Predictions of a model fitted to DFT for materials that may not exist (not first-principles results):

| Compound | Space group | Functional | Estimated energy band gap [eV] |
|---|---|---|---|
| tetragonal Ge1 P2 Sr1 | I-42d, no. 122 | ML-G0W0 with spin-orbit coupling | 1.64 |